{"compound": "Bi3Fe/a-Al2O3 gate stack, with 4.5 interfacial O atoms per nm²", "method": "ML-r²SCAN", "remark": "a learned potential made the glass", "unrelaxed work of separation [J/m²]": 1.6}
{"compound": "Sb4Se3Te3", "space_group": "Pmc2_1", "system": "(010) face, from the bulk band edges", "method": "ML-r2SCAN+rVV10", "ionization energy [eV]": 5.2}
{"compound": "Se0.78Si0.22 glass", "method": "ML-HSE", "remark": "a learned potential made the glass", "estimated gap without tail states [eV]": 2.6}
{"compound": "CaMnZnP2", "space_group": "P3m1", "system": "(20-21) face", "method": "ML-r2SCAN+rVV10", "ionization energy [eV]": 4.0}
{"compound": "IrGeTe3", "space_group": "R-3", "method": "ML-HSE06+D3", "formation energy [eV per atom]": -0.2}
{"compound": "Sr2IZrO5N", "space_group": "P-6m2", "method": "ML-r²SCAN", "shear modulus [GPa]": 27}
{"compound": "HfZnAl4", "space_group": "Cmmm", "system": "(111) surface", "method": "ML-r²SCAN", "surface energy [J/m²]": 1.3}
{"compound": "C6H12O2", "space_group": "P-1", "system": "mercury dopant on an oxygen site (HgO)", "method": "ML-r2SCAN+rVV10 with HSE06 band edges", "remark": "further charges may be stable", "transition level above valence band (0/-1) [eV]": 5.4}